Machine-learning estimates, not calculations

According to ML-predicted HSE06, S on O's site next to interstitial vanadium (V, which isn't a vacancy) in β-Ga2O3 (C2/m) has a pairing energy for Fermi energy at the conduction band edge (positive = bound) of 0.15 eV. At the ML-estimated HSE06 level, an As-on-O substitution paired with a Nb-on-Hf substitution in o-HfO$_{2}$ (Pca2$_{1}$) shows a pairing energy for $\mathrm{As_{O}}$[1-] + $\mathrm{Nb_{Hf}}$[0] ⇌ ($\mathrm{As_{O}}$–$\mathrm{Nb_{Hf}}$)[1-] (positive = bound) of 0.68 eV. At the surrogate HSE06 level, a Hf-on-Cu substitution paired with a Mg-on-Cu substitution in cuprite Cu$_{2}$O shows a pairing energy for $\mathrm{Hf_{Cu}}$[1+] + $\mathrm{Mg_{Cu}}$[1+] ⇌ ($\mathrm{Hf_{Cu}}$–$\mathrm{Mg_{Cu}}$)[2+] (positive = bound) of -0.21 eV. According to ML-estimated HSE06, substitutional Te paired with Na in an interstitial position in Si has a pairing energy for $\mathrm{Te_{Si}}$[1+] + $\mathrm{Na_{i}}$[1+] ⇌ ($\mathrm{Te_{Si}}$–$\mathrm{Na_{i}}$)[2+] (positive = bound) of -0.23 eV. At the ML-HSE06 level, Al on Si's site next to N on C's site in 4H-SiC (P63mc) shows a pairing energy for neutral defects (positive = bound) of 3.94 eV. According to estimated HSE06, a F-on-O substitution paired with a Mo-on-Si substitution in sinoite (Si$_{2}$N$_{2}$O) has a pairing energy for $\mathrm{F_{O}}$[1+] + $\mathrm{Mo_{Si}}$[1+] ⇌ ($\mathrm{F_{O}}$–$\mathrm{Mo_{Si}}$)[2+] (positive = bound) of -0.32 eV. At the ML-predicted HSE06 level, K in an interstitial position paired with N in an interstitial position in HfZrO$_{4}$ (Pc) (alloy with ordered site occupancy) shows a pairing energy for $\mathrm{K_{i}}$[1+] + $\mathrm{N_{i}}$[3+] ⇌ ($\mathrm{K_{i}}$–$\mathrm{N_{i}}$)[4+] (positive = bound) of -0.1 eV. At the ML-estimated HSE06 level, a C-on-Ti substitution paired with a Ti monovacancy in rutile (TiO$_{2}$) shows a pairing energy for $\mathrm{C_{Ti}}$[2+] + $\mathrm{V_{Ti}}$[0] ⇌ ($\mathrm{C_{Ti}}$–$\mathrm{V_{Ti}}$)[2+] (positive = bound) of 0.96 eV.